Learned estimates of DFT results for known or invented materials (not first-principles results).

## solid solution of technetium in iridium at a temperature of 900 K
ML-r2SCAN meta-GGA results
Gibbs free energy of grain boundary segregation: -0.06 eV

## solid solution of thallium in tungsten at a temperature of 750 K
ML-r2SCAN meta-GGA results
Gibbs free energy of grain boundary segregation: -1.86 eV

## solid solution of palladium in molybdenum at a temperature of 400 K
ML-r2SCAN meta-GGA results
Gibbs free energy of grain boundary segregation: -1.21 eV

## solid solution of vanadium in molybdenum at a temperature of 550 K
ML-r2SCAN meta-GGA results
Gibbs free energy of grain boundary segregation: -0.02 eV

## solid solution of antimony in gold at a temperature of 500 K
ML-r2SCAN meta-GGA results
Gibbs free energy of grain boundary segregation: -0.37 eV

## solid solution of chlorine in aluminum at a temperature of 450 K
ML-r2SCAN meta-GGA results
Gibbs free energy of grain boundary segregation: -1.41 eV

## solid solution of lithium in titanium at a temperature of 650 K
ML-r2SCAN meta-GGA results
Gibbs free energy of grain boundary segregation: -0.16 eV

## Y in Al at 900 K
ML-r2SCAN meta-GGA results
Gibbs free energy of grain boundary segregation: -0.90 eV

## solid solution of nitrogen in ruthenium at a temperature of 850 K
ML-r2SCAN meta-GGA results
Gibbs free energy of grain boundary segregation: -1.09 eV

## Te in Cu at 650 K
ML-r2SCAN meta-GGA results
Gibbs free energy of grain boundary segregation: -0.94 eV

## solid solution of tantalum in nickel at a temperature of 450 K
ML-r2SCAN meta-GGA results
Gibbs free energy of grain boundary segregation: -0.52 eV

## Re in Ni at 750 K
ML-r2SCAN meta-GGA results
Gibbs free energy of grain boundary segregation: -0.16 eV

## solid solution of gold in platinum at a temperature of 750 K
ML-r2SCAN meta-GGA results
Gibbs free energy of grain boundary segregation: -0.15 eV

## solid solution of magnesium in aluminum at a temperature of 550 K
ML-r2SCAN meta-GGA results
Gibbs free energy of grain boundary segregation: -0.32 eV

## solid solution of technetium in ruthenium at a temperature of 700 K
ML-r2SCAN meta-GGA results
Gibbs free energy of grain boundary segregation: -0.09 eV

## solid solution of scandium in copper at a temperature of 900 K
ML-r2SCAN meta-GGA results
Gibbs free energy of grain boundary segregation: -0.78 eV

## solid solution of iron in platinum at a temperature of 550 K
ML-r2SCAN meta-GGA results
Gibbs free energy of grain boundary segregation: 0.08 eV

## solid solution of titanium in cobalt at a temperature of 450 K
ML-r2SCAN meta-GGA results
Gibbs free energy of grain boundary segregation: -0.38 eV

## solid solution of fluorine in nickel at a temperature of 550 K
ML-r2SCAN meta-GGA results
Gibbs free energy of grain boundary segregation: -1.46 eV

## solid solution of selenium in rhodium at a temperature of 500 K
ML-r2SCAN meta-GGA results
Gibbs free energy of grain boundary segregation: -1.14 eV

## solid solution of lithium in tantalum at a temperature of 900 K
ML-r2SCAN meta-GGA results
Gibbs free energy of grain boundary segregation: -0.88 eV

## solid solution of indium in iridium at a temperature of 600 K
ML-r2SCAN meta-GGA results
Gibbs free energy of grain boundary segregation: -0.80 eV

## Y in Cu at 900 K
ML-r2SCAN meta-GGA results
Gibbs free energy of grain boundary segregation: -1.40 eV

## S in Al at 450 K
ML-r2SCAN meta-GGA results
Gibbs free energy of grain boundary segregation: -1.09 eV

## solid solution of boron in cobalt at a temperature of 900 K
ML-r2SCAN meta-GGA results
Gibbs free energy of grain boundary segregation: -1.42 eV

## solid solution of beryllium in platinum at a temperature of 600 K
ML-r2SCAN meta-GGA results
Gibbs free energy of grain boundary segregation: -0.39 eV

## I in Ir at 650 K
ML-r2SCAN meta-GGA results
Gibbs free energy of grain boundary segregation: -1.79 eV

## Hg in Ag at 800 K
ML-r2SCAN meta-GGA results
Gibbs free energy of grain boundary segregation: -0.13 eV

## B in Ta at 850 K
ML-r2SCAN meta-GGA results
Gibbs free energy of grain boundary segregation: -2.55 eV

## solid solution of indium in cobalt at a temperature of 700 K
ML-r2SCAN meta-GGA results
Gibbs free energy of grain boundary segregation: -0.68 eV

## Y dissolved in Co (hcp) at 900 K
ML-r2SCAN meta-GGA results
Gibbs free energy of grain boundary segregation: -1.34 eV